Estimates, from a fitted model

For each compound: ML-estimated atomic volume [Å³ per atom]; ML-estimated thermal conductivity [W/(m K)]
Na6Sr4ZrB4O15: 13.0 1.41
Pd3Hf2 (space group P4/nmm): 17.1 13.5
Au5NiHo: 17.4 36.1
NaB2PH8C2F6: 10.4 1.31
CaTi2B2O8: 10.7 3.18
TaLiSe2: 17.7 4.34
SrAs4Ir: 22 2.34
Sn2Ca3As4: 26 2.17
Li3HgCl5O11: 14.9 1.16
Y2Rb3B3S9: 25 1.29
PdSe2Br6: 31 1.19
Na2H5C6SClO5: 12.0 1.67
VLiSi2S6 (space group C2/c): 19.5 1.91
Ag2CaAs2O7: 13.8 1.41
FeBr3O9: 14.8 2.47
LaSiAu: 23 5.9
Fe4O4Se3: 14.6 4.38
CaK2F4: 17.6 3.29
HgRb2Te2: 41 0.57
PdBi2Pr6: 30 2.30
PTeH8C3NO5: 10.7 1.32
Ga5Ti2NaO12: 11.2 2.90
Al2Ge4Pb3S14: 23 0.77
Cl4Sn: 32 1.25